ML estimates:

According to ML-r2SCAN meta-GGA, CaAu4As2 (R-3m) has a ħω_p of 3.38 eV.
According to ML-r2SCAN meta-GGA, trigonal Pt6Co2Fe (P-3m1) has a ħω_p of 5.72 eV.